# Predictions of a model fitted to DFT (not simulated directly)

[ML-r2SCAN+U+rVV10] trigonal PuCrInCl6 (#149): magnetic moment = 0.815 μB per atom